# Learned estimates of DFT results

ML-r²SCAN predicts that orthorhombic Sc2ZnAl5 intermetallic (Pbam) has a crystal binding energy relative to isolated atoms of 3.92 eV per atom.